Values estimated by a neural network for real and hypothetical materials.

compound, symmetry, system, functional, remark, result
Ba0.5Pb0.5ZrO3/Ba0.5Ca0.5Zr0.75Ge0.25O3 on Ba0.5Sr0.5Zr0.75Hf0.25O3(001), -, -, an ML model of a dielectric-dependent hybrid + SOC, this method failed a lab check, electron barrier from Ba₀.₅Pb₀.₅ZrO₃ into Ba₀.₅Ca₀.₅Zr₀.₇₅Ge₀.₂₅O₃ 0.48 eV
amorphous Si₀.₅₅Mg₀.₄₅O₁.₅₅, -, -, an ML model of a learned potential, -, mass density (ρ) 2.55 g/cc
IrTiSrO₆, P312, -, ML-r2SCAN meta-GGA, -, high-frequency dielectric constant ε∞ 6.13
SrCa₂O₃, Immm, point defect N_O, ML-HSE06 hybrid DFT, further charges may be stable, charge-state transition level (0/−1) referenced to the VBM 2.39 eV
Sb (0001) on top of BaF₂ (110), -, -, ML-r2SCAN+rVV10 with HSE06 band edges, -, n-type barrier height 4.93 eV
Cr2MnAlO6, Fmm2, -, ML-r2SCAN+U, -, E_f -2.51 eV/atom
CaK₂SiO₄, Pca2₁, -, ML-r2SCAN meta-GGA, -, high-frequency dielectric constant ε∞ 2.56
orthorhombic W₃Sc₂O₁₂, -, point defect F_O, ML-HSE06 hybrid DFT, further charges may be stable, charge-state transition level (0/−1) referenced to the VBM 5.42 eV
amorphous Hf24Sb13Te63, -, -, ML-r2SCAN with HSE06's shift, a learned potential made the glass; this method failed a lab check, predicted E_Tauc 1.16 eV
MoWSr₂O₈, I4̄, -, ML-r2SCAN meta-GGA, -, mh* 4.3 mₑ
CuP₂O₆, P2/c, -, ML-HSE06 hybrid DFT, -, high-frequency dielectric constant ε∞ 2.62
"interface of In₀.₂₅Al₀.₃₁₂₅Ga₀.₄₃₇₅N with Ga₀.₀₆₂₅Al₀.₉₃₇₅N, coherently strained to (0001)-oriented GaN", -, -, ML-HSE06 + SOC, this method failed a lab check, electron barrier from In₀.₂₅Al₀.₃₁₂₅Ga₀.₄₃₇₅N into Al₀.₉₃₇₅Ga₀.₀₆₂₅N 1.54 eV